Properties predicted by machine learning for real and hypothetical materials:

[ML-r2SCAN+rVV10] ReTeSe (Pma2): mean electron effective mass = 0.75 electron masses
[ML-r2SCAN+rVV10] monolayer BiOBr on graphite: unrelaxed work of separation = 0.26 J/m²
[ML-r2SCAN] Ti7PuN8 (Fm-3m): mean linear thermal expansion at 300 K = 7.5 ppm/K
[ML-HSE06 + spin-orbit coupling] In0.8125Ga0.1875As/In0.8125Ga0.1875As0.75Sb0.25 on InAs0.75Sb0.25(001) (remark: this method failed a lab check): electron barrier from the first layer into the second = 0.08 eV
[ML-RPBE] Y2ZrRh3(0001) surface (No. 164): adsorption energy of S by RPBE = -2.64 eV
[ML-HSE06] SrCaPF (No. 129): electronic permittivity = 4.98
[ML-r2SCAN+U] Ac3ScCuGe3O13 (No. 33): formation energy = -2.82 eV per atom
[ML-r2SCAN with hybrid band edges] Sc0.7B0.3O0.91N0.39 deposited on 4H-SiC (remark: a learned potential made the glass; this method failed a lab check): electron barrier = 0.64 eV
[ML-r2SCAN] Li4Cd3InAg9 (No. 71): formation energy = -0.14 eV per atom
[ML-r2SCAN] Hf2IrPdZn6 (No. 166): formation energy = -0.39 eV per atom
[ML-r2SCAN on a learned potential's paths] AlGaAg4B2O8 (No. 15), Al diffusing interstitially, ion charge: 3, path: the easiest: migration barrier = 1.38 eV
[ML-HSE06] Hf2S3 (No. 12): predicted band gap = 0.00 eV
[ML-r2SCAN+rVV10 with HSE06 band edges] K2Se(110) covered by Cu3Sn(021) (remark: this method failed a lab check): electron barrier = 0.87 eV
[ML-r2SCAN+rVV10] C9H9NO2S (No. 2): mean electron effective mass = 5.7 electron masses
[ML-PBEsol] Co8Pt (No. 139): resistivity at 300 K = 3.53 μΩ cm
[ML-r2SCAN] La3NiWO6S3 (No. 176): shear modulus = 52 GPa